Estimated by a model fitted to DFT

{"compound": "Cu3PSe4 (010) covered by Nd (0001)", "method": "ML-r²SCAN+rVV10", "remark": "this method failed a lab check: work of separation", "work of separation [J/m²]": 2.71}
{"compound": "Cmcm Zr3AlN(001) on I4/mmm Y2BiO2(101)", "method": "ML-r²SCAN+rVV10", "work of separation [J/m²]": 1.85}
{"compound": "Al (100) covered by Ho (0001)", "method": "ML-r²SCAN+rVV10", "work of separation [J/m²]": 2.62}
{"compound": "P63/mmc ZrNi3(0001) on Im-3m Ta(110)", "method": "ML-r²SCAN+rVV10", "work of separation [J/m²]": 4.62}
{"compound": "WSi2 (101) covered by Cr2AlC (0001)", "method": "ML-r²SCAN+rVV10", "work of separation [J/m²]": 4.66}
{"compound": "ThN (111) covered by WB2 (0001)", "method": "ML-r²SCAN+rVV10", "work of separation [J/m²]": 4.07}
{"compound": "Ti2AlN (0001) covered by SrNbO3 (100)", "method": "ML-r²SCAN+rVV10", "work of separation [J/m²]": 3.1}
{"compound": "CaZrO3 (010) covered by Ge (100)", "method": "ML-r²SCAN+rVV10", "work of separation [J/m²]": 1.15}
{"compound": "I4/mmm Rb2CaH4(001) on P63/mmc BN(0001)", "method": "ML-r²SCAN+rVV10", "work of separation [J/m²]": 0.25}
{"compound": "NbB (010) covered by hexagonal NbN (10-12)", "method": "ML-r²SCAN+rVV10", "work of separation [J/m²]": 4.17}
{"compound": "NdGa2 (10-12) covered by Hf2Ge (101)", "method": "ML-r²SCAN+rVV10", "work of separation [J/m²]": 2.55}
{"compound": "SiC2N4 (110) covered by NiAl (110)", "method": "ML-r²SCAN+rVV10", "remark": "this method failed a lab check: work of separation", "work of separation [J/m²]": 0.53}
{"compound": "Hf (0001) in contact with TaB (111)", "method": "ML-r²SCAN+rVV10", "remark": "this method has passed no lab check, and failed one on pairs that react", "work of separation [J/m²]": 4.88}
{"compound": "TiB2 (10-11) covered by V3B2 (100)", "method": "ML-r²SCAN+rVV10", "work of separation [J/m²]": 4.65}
{"compound": "F-43m GaP(100) on P-3m1 CaI2(0001)", "method": "ML-r²SCAN+rVV10", "work of separation [J/m²]": 0.21}
{"compound": "P-3m1 SiTe2(0001) on I4/mmm WSi2(110)", "method": "ML-r²SCAN+rVV10", "work of separation [J/m²]": 1.52}
{"compound": "Pm-3m TbHg(111) on P63/mmc Mg(10-10)", "method": "ML-r²SCAN+rVV10", "work of separation [J/m²]": 1.67}
{"compound": "KTaO3 (110) covered by Ta2C (01-11)", "method": "ML-r²SCAN+rVV10", "remark": "this method failed a lab check: work of separation", "work of separation [J/m²]": 2.04}
{"compound": "NiS (11-20) covered by Co2Al9 (011)", "method": "ML-r²SCAN+rVV10", "work of separation [J/m²]": 2.02}
{"compound": "Pbca ZnAs(100) on P-3m1 La2O3(01-11)", "method": "ML-r²SCAN+rVV10", "work of separation [J/m²]": 0.72}
{"compound": "Al3Sc (111) in contact with Ta-terminated tungsten carbide-structured TaN (0001)", "method": "ML-r²SCAN+rVV10", "remark": "this method has passed no lab check, and failed one on pairs that react", "work of separation [J/m²]": 4.26}
{"compound": "Fe4N (100) covered by Ir3Si (110)", "method": "ML-r²SCAN+rVV10", "work of separation [J/m²]": 6.91}
{"compound": "P4/nmm TaMoN(001) on P4/nmm LaSF(001)", "method": "ML-r²SCAN+rVV10", "remark": "this method failed a lab check: work of separation", "work of separation [J/m²]": 0.81}
{"compound": "Fm-3m Au(100) on P6222 CrSi2(10-10)", "method": "ML-r²SCAN+rVV10", "remark": "this method failed a lab check: work of separation", "work of separation [J/m²]": 2.75}
{"compound": "Pbca PdSe2(001) on P-3m1 BaMg2Sb2(0001)", "method": "ML-r²SCAN+rVV10", "work of separation [J/m²]": 0.57}
{"compound": "rhombohedral Al2O3 (01-12) covered by MgCu2 (110)", "method": "ML-r²SCAN+rVV10", "remark": "this method failed a lab check: work of separation", "work of separation [J/m²]": 1.34}
{"compound": "Pt6Si5 (001) covered by Bi2Ru2O7 (111)", "method": "ML-r²SCAN+rVV10", "work of separation [J/m²]": 2.97}
{"compound": "CaMg2Sb2 (10-11) covered by CaAgAs (10-10)", "method": "ML-r²SCAN+rVV10", "work of separation [J/m²]": 1.06}
{"compound": "TlBr (110) covered by CsAgO (110)", "method": "ML-r²SCAN+rVV10", "work of separation [J/m²]": 0.47}
{"compound": "Tc (0001) covered by Zr2Se (010)", "method": "ML-r²SCAN+rVV10", "work of separation [J/m²]": 3.61}
{"compound": "P63/mmc Lu(10-10) on Cmc21 Si2N2O(100)", "method": "ML-r²SCAN+rVV10", "remark": "this method failed a lab check: work of separation", "work of separation [J/m²]": 4.18}
{"compound": "I-42d MgSiAs2(001) on F-43m GaSb(100)", "method": "ML-r²SCAN+rVV10", "work of separation [J/m²]": 2.36}